Neural-network predictions for known or invented materials.

At the ML-hybrid DFT (HSE06) level, Ca1 Cl8 Rb6 [No. 225] shows a predicted E<sub>gap</sub> of 6.34 eV.
At the ML-r²SCAN+U+rVV10 level, KPb2Mg2V3O12 [P23] shows a hole effective mass m<sub>h</sub>* of 7.6 m0.
According to ML-HSE06 + spin-orbit coupling, the Si<sub>1−x</sub>Ge<sub>x</sub> (x = 0.96875)/MgS<sub>1−x</sub>Te<sub>x</sub> (x = 0.125) interface grown on Si<sub>0.125</sub>Ge<sub>0.875</sub>(110) (remark: this method failed a lab check) has a valence-band edge of Si<sub>0.03125</sub>Ge<sub>0.96875</sub> above that of MgS<sub>0.875</sub>Te<sub>0.125</sub> of 2.25 eV.
At the ML-HSE06 + spin-orbit coupling level, the Al<sub>x</sub>Ga<sub>1−x</sub>P (x = 0.3125)/GaAs<sub>1−x</sub>P<sub>x</sub> (x = 0.8125) interface grown on GaAs(110) (remark: this method failed a lab check) shows a conduction-band edge of GaAs<sub>0.1875</sub>P<sub>0.8125</sub> above that of Al<sub>0.3125</sub>Ga<sub>0.6875</sub>P of 0.06 eV.
At the ML-DFT (r2SCAN) level, Gd15 O32 Tc1 [No. 8] shows an enthalpy of formation of -3.14 eV per atom.
At the ML-DFT (r2SCAN) level, amorphous Sb57Te34Se9 (remark: a learned potential made the glass) shows a low-frequency dielectric constant of 41.8.
According to ML-hybrid DFT (HSE06), Ni1 Pt1 Se2 [No. 47] has a predicted E<sub>gap</sub> of 0.06 eV.
According to ML-r²SCAN+rVV10, body-centered tetragonal In(001) grown on delafossite PtCoO<sub>2</sub>(0001), fit 3 (remark: this method failed a lab check) has an ideal work of separation of 4.43 J/m².
At the ML-DFT (r2SCAN) level, a neutral oxygen vacancy in pyrochlore Tm<sub>2</sub>Ru<sub>2</sub>O<sub>7</sub> (in the oxygen-rich limit) shows a formation energy E<sub>f</sub> of 3.98 eV.
At the ML-r²SCAN+rVV10 with HSE06 band edges level, tetragonal ZnF<sub>2</sub>(100) with a monoclinic Zn<sub>2</sub>V<sub>2</sub>O<sub>7</sub>(111) overlayer shows a valence-band edge of Zn<sub>2</sub>V<sub>2</sub>O<sub>7</sub> above that of ZnF<sub>2</sub> of 1.60 eV.
At the ML model of the study of adsorption in HSE06+D4 (starting from r²SCAN's structures) level, a (100)-oriented surface of Ca1 Mo1 O6 Si1 [No. 102] shows an E<sub>ads</sub> of OH (HSE06+D4) of 1.40 eV.
According to ML-DFT (r2SCAN), LuNi3Si7 [R-3c] has an enthalpy of formation of -0.39 eV per atom.